ML-r2SCAN predicts that LaPt2 in contact with CdZnTe2(001) has an interface energy of -0.02 J/m².
ML-r2SCAN gives WC on Si(111) an interface energy of 2.33 J/m².
ML-r2SCAN predicts that PdAs2 in contact with ZnTe(001) has an interface energy of 0.95 J/m².
ML-r2SCAN gives ScPd on Si(001) an interface energy of 0.23 J/m².
ML-r2SCAN gives Ni3Ge in contact with In2AsP(001) an interface energy of 0.84 J/m².
ML-r2SCAN gives CaGe in contact with InAlAs2(001) an interface energy of -0.36 J/m².
ML-r2SCAN gives NbH2 in contact with Si(111), with segregated P an interface energy of 0.71 J/m².
ML-r2SCAN gives NbAl3 in contact with Ge(110) an interface energy of 1.24 J/m².
ML-r2SCAN predicts that AuGa2 in contact with diamond(001) has an interface energy of 4.03 J/m².
ML-r2SCAN predicts that CoSn2 in contact with CdTe(001) has an interface energy of 0.51 J/m².
ML-r2SCAN predicts that SrSi in contact with GaN(10-10) has an interface energy of 0.77 J/m².
ML-r2SCAN gives TiPt8 on AlGaN2(10-10) an interface energy of 1.32 J/m².
ML-r2SCAN predicts that Y2Au in contact with Ga2AsSb(110) has an interface energy of -1.24 J/m².
ML-r2SCAN gives Pd5In3 in contact with CdTe(110) an interface energy of 0.72 J/m².
ML-r2SCAN gives Zr2Si in contact with AlN(0001) an interface energy of 1.99 J/m².
ML-r2SCAN predicts that LaB6 on Si(111) has an interface energy of 1.51 J/m².
ML-r2SCAN predicts that Hf2Ga3 in contact with AlGaSb2(001) has an interface energy of 0.95 J/m².
ML-r2SCAN predicts that Ni2Ge in contact with 4H-SiC(000-1) has an interface energy of 1.42 J/m².
ML-r2SCAN predicts that CoSi2 in contact with CdTe(110) has an interface energy of 1.57 J/m².
ML-r2SCAN predicts that ScCu in contact with AlGaSb2(110) has an interface energy of -0.42 J/m².
ML-r2SCAN gives LaSn3 on InAs(110) an interface energy of 0.07 J/m².
ML-r2SCAN predicts that Sc3CoC4 in contact with AlN(10-10) has an interface energy of 1.80 J/m².
ML-r2SCAN predicts that TiPdGe in contact with AlN(0001) has an interface energy of 1.85 J/m².
ML-r2SCAN predicts that V3Pd in contact with CdTe(001) has an interface energy of 0.94 J/m².
ML-r2SCAN gives V2C in contact with AlGaSb2(110) an interface energy of 1.40 J/m².
ML-r2SCAN gives VGe2 in contact with GaN(000-1) an interface energy of 1.81 J/m².
ML-r2SCAN predicts that Pd3Sn in contact with Si(111), with segregated H has an interface energy of 0.01 J/m².
ML-r2SCAN gives TaGe2 in contact with InAlP2(110) an interface energy of 1.14 J/m².
ML-r2SCAN predicts that Mo on H-terminated diamond(111) has an interface energy of 2.12 J/m².
ML-r2SCAN predicts that Hf4CuSi4 in contact with ZnS(001) has an interface energy of 0.19 J/m².
ML-r2SCAN predicts that NbNi3 in contact with Ga2AsSb(001) has an interface energy of 0.79 J/m².
ML-r2SCAN predicts that Rh2Sb in contact with diamond(110) has an interface energy of 4.24 J/m².